To the reader: each result here is what a machine-learned model estimates the named functional would give, not a calculation or measurement. Some random noise has been added.

Within the ML-predicted HSE06 approximation, the binding energy E$_{b}$ for neutral defects (energy cost of separating the pair) for a Bi–C defect pair ($\mathrm{Bi_{Ge}}$–$\mathrm{C_{Ge}}$) in zinc-blende Si$_{0.5}$Ge$_{0.5}$ (F-43m, No. 216, chemically ordered alloy) takes the value 0.7 eV.
When a vacancy with one Ga and two Al on neighbouring lattice sites in diamond cubic Si (Fd-3m) is treated with ML-predicted HSE06, the vacancy-dopant cluster binding energy (amount by which the neutral cluster lies below all its isolated neutral parts) is 3.7 eV.
In the ML-predicted r²SCAN description of the CoSi2 (fluorite type)/Ge(111) interface with Sn substituting for Ge (remark: an idealized interface), the interfacial dopant segregation energy is -0.2 eV.
Evaluating the interfacial work of separation (both surfaces relaxed, impurity retained by the one that binds it more strongly) for tugarinovite-type MoO2(010) coated with Sb(0001), with 11.2 atoms of Si per square nanometre at the boundary (remark: this method has passed no lab check, and failed one on pairs that react) with ML-predicted r2SCAN+rVV10 gives 0.7 J m⁻².
The value we adopt for the ML-predicted HSE06 binding energy (positive if they attract) (between neutral defects) of Sr on Si's site next to interstitial vanadium in diamond cubic Si (Fd-3m) is 2.8 eV.
The table lists the ML-predicted r2SCAN+rVV10 relaxed work of separation (impurity left on the energetically preferred surface) for AgMg(110) in contact with rhombohedral MoB2-type MoB2(10-14) across an interface containing H at an areal density of 4.3 nm^-2 (remark: this method has passed no lab check, and failed one on pairs that react) as 2.07 J m⁻².
For the work of adhesion (energy per area to part the interface into relaxed surfaces, leaving the impurity where the energy is lower) of a film of W(110) on Sr-terminated cubic perovskite-type SrVO3(001) with a sheet density of 1.0e15 N atoms per cm² at the interface (remark: this method has passed no lab check, and failed one on pairs that react), ML-predicted r2SCAN+rVV10 yields about 1.44 J m⁻².
With exchange and correlation described by ML-predicted HSE06, the E_bind (positive means attraction) for neutral pair from neutral constituents for a Sᵢ-B_Si pair in silicon is 0.64 eV.
The ML-predicted r²SCAN value of the dopant segregation energy for Mg at a site normally held by Si at the interface of ZrMo2 on Si(110) (remark: an idealized interface) is -3.24 eV.
The ML-predicted r²SCAN number for the relaxed separation energy per unit area of an overlayer of Zn(0001) on CrB-type TaB(111) with Mn at an areal density of 13.5 nm^-2 at the buried interface (remark: not checked against measurements) is 3.6 J m⁻².
We consider the Ta(110)/TiAl-terminated antiperovskite-type Ti3AlN(001) interface with N at 4.5 atoms per nm² (remark: this method has passed no lab check, and failed one on pairs that react), for which the ML-predicted r2SCAN+rVV10 relaxed work of separation is about 3.23 J m⁻².
The total binding energy (fully separated minus clustered, neutral charge states throughout) for the vacancy-centred Be3ZnV cluster in diamond-cubic germanium (No. 227), according to ML-predicted HSE06, is 2.7 eV.
The ML-predicted HSE06 data give the E_bind (positive if bound) for neutral pair from neutral constituents for the (Hf_i + P_O) complex in cubic In2O3 as 1.7 eV.
This section concerns the niobium-tantalum pair (Nbᵢ–Taᵢ) in diamond cubic silicon (Fd-3m), whose pairing energy for neutral defects (energy cost of separating the pair) in ML-predicted HSE06 is about 0.9 eV.
This section concerns the amorphous La0.9Ga0.1O1.5/SiGe(001) interface with S on a host lattice site (remark: an idealized interface; a learned potential made the glass), whose interface segregation energy (lowest-energy interface site minus semiconductor bulk site) in ML-predicted r²SCAN is -1.75 eV.
Property: Eb (energy released on pairing) for neutral defects; system: a defect pair of Te replacing O and Ag replacing Ga in monoclinic Ga2O3; ML-predicted HSE06 value: about 1.73 eV.
The entry for one Sc atom in an interstitial position at an interface site in the Au/Si(111) stack (remark: an idealized interface) records the ML-predicted r²SCAN segregation energy (best interface site versus semiconductor bulk, negative values favour pile-up) as -2.9 eV.
At the ML-predicted HSE06 level, the complex binding energy (neutral pair from neutral constituents, positive = bound) for hydrogen at an interstitial site next to fluorine at an interstitial site (H_i–F_i) in cassiterite (tin dioxide) is 3.64 eV.
